# Approximate values from a learned model for known or invented materials (not simulated directly)

Q: What does ML-r²SCAN give for La8AgAu2 (space group C2/m)?
A: The elastic shear modulus is 14.0 GPa.

Q: What does ML-r²SCAN+rVV10 give for Sc6Ga2Te3Se (space group C2/m)?
A: The elastic shear modulus is 42.4 GPa.

Task: estimate the ML-r²SCAN result for In31Ag (space group Fm-3m).
Answer: elastic shear modulus 6.2 GPa

Q: What does ML-r²SCAN give for CaAgZn4 (space group F-43m)?
A: The elastic shear modulus is 34.2 GPa.

Task: estimate the ML-r²SCAN result for double perovskite Sr2LuBiO6.
Answer: elastic shear modulus 73 GPa

Q: What does ML-r²SCAN give for ScAg3Al2 (space group P6_3/mmc)?
A: The elastic shear modulus is 39.8 GPa.

Task: estimate the ML-r²SCAN+rVV10 result for Tl2LaNpSe4 (space group P2/m).
Answer: elastic shear modulus 21.0 GPa

Task: estimate the ML-r²SCAN result for YGe2SbPd10 (space group P6).
Answer: elastic shear modulus 43.1 GPa

Q: What does ML-r²SCAN give for Mn2Ru3Sn2 (space group P-4m2)?
A: The elastic shear modulus is 85 GPa.

Task: estimate the ML-r²SCAN+rVV10 result for Sc2AlSe4 (space group C2/m).
Answer: elastic shear modulus 36.0 GPa

Task: estimate the ML-r²SCAN result for ZrMnSi2 (space group Pbam).
Answer: elastic shear modulus 111 GPa

Q: What does ML-r²SCAN+rVV10 give for BaPd2Ga (space group Pnma)?
A: The elastic shear modulus is 20.8 GPa.

Q: What does ML-r²SCAN give for Sr9In2Ni12P10 (space group Pmmn)?
A: The elastic shear modulus is 41.3 GPa.

Task: estimate the ML-r²SCAN result for ScZn2Co4Rh (space group Cm).
Answer: elastic shear modulus 56 GPa

Task: estimate the ML-GGA-PBEsol result for Hf10Nb6Ga15 (space group C2/c).
Answer: elastic shear modulus 83 GPa

Task: estimate the ML-r²SCAN+U result for CaTiTeO6 (space group P4_2nm).
Answer: elastic shear modulus 84 GPa

Task: estimate the ML-r²SCAN result for BeAgGe2O6 (space group C2/c).
Answer: elastic shear modulus 42.2 GPa

Task: estimate the ML-r²SCAN result for Cr3RuAs4 (space group P2/m).
Answer: elastic shear modulus 67 GPa

Q: What does ML-r²SCAN+rVV10 give for Al5RhP2Po (space group Cmc2_1)?
A: The elastic shear modulus is 36.0 GPa.

Task: estimate the ML-r²SCAN result for TiFe2H6 (space group P6/mmm).
Answer: elastic shear modulus 76 GPa

Task: estimate the ML-r²SCAN result for Gd7TlPd2AuO16 (space group P3m1).
Answer: elastic shear modulus 44.0 GPa

Q: What does ML-r²SCAN+U give for Sr2ZnCoO4 (space group P2_1/c)?
A: The elastic shear modulus is 41.9 GPa.

Q: What does ML-GGA-PBEsol give for SePd8B (space group C2/m)?
A: The elastic shear modulus is 36.5 GPa.

Q: What does ML-r²SCAN give for K3AgO (space group Pm-3m)?
A: The elastic shear modulus is 11.2 GPa.